Compound & Theory & Remark & Result \\
\hline
In$_{0.5625}$Ga$_{0.4375}$As–GaP heterointerface on InP(110) & ML-HSE06 + SOC & this method failed a lab check & conduction band offset ΔE$_c$ (positive if lower in In$_{0.5625}$Ga$_{0.4375}$As) 0.24 eV \\
AlP/In0.1875Al0.5625Ga0.25As on InP(001) & ML-HSE06 + SOC & this method failed a lab check & conduction band offset ΔE$_c$ (positive if lower in AlP) 0.43 eV \\
In$_{0.1875}$Al$_{0.8125}$As–InAs heterointerface on InP(110) & ML-HSE06 + SOC & this method failed a lab check & conduction band offset ΔE$_c$ (positive if lower in In$_{0.1875}$Al$_{0.8125}$As) -0.89 eV \\
GaAs$_{0.125}$Sb$_{0.875}$–Al$_{0.4375}$Ga$_{0.5625}$Sb heterointerface on AlAs$_{0.625}$Sb$_{0.375}$(001) & ML-HSE06 + SOC & this method failed a lab check & conduction band offset ΔE$_c$ (positive if lower in GaAs$_{0.125}$Sb$_{0.875}$) 0.06 eV \\